Task: estimate the ML-DFT (r2SCAN) result for Al1 Sb1 Zr1 [Pnma].
Answer: transverse sound speed 2.93 km/s

Q: What does ML-DFT (r2SCAN) give for LaAl6In3Co7Ni9 [Pbcm]?
A: The transverse sound speed is 3.03 km/s.

Task: estimate the ML-DFT (r2SCAN) result for Co3 Ni1 P8 [P2_1].
Answer: transverse sound speed 4.89 km/s

Q: What does ML-DFT (r2SCAN) give for Al1 Pd6 Zn1 [P6_3/m]?
A: The transverse sound speed is 1.93 km/s.

Task: estimate the ML-DFT (r2SCAN) result for Ni1 Ti2 V1 [P4/mmm].
Answer: transverse sound speed 2.82 km/s

Q: What does ML-DFT (r2SCAN) give for C1 Hf2 Rh6 [Pnnm]?
A: The transverse sound speed is 2.93 km/s.

Q: What does ML-DFT (r2SCAN) give for Mn2 Sb1 W1 [Fm-3m]?
A: The transverse sound speed is 2.30 km/s.

Q: What does ML-r²SCAN+rVV10 give for Al1 Ir1 Se1 Te1 [Cm]?
A: The transverse sound speed is 2.04 km/s.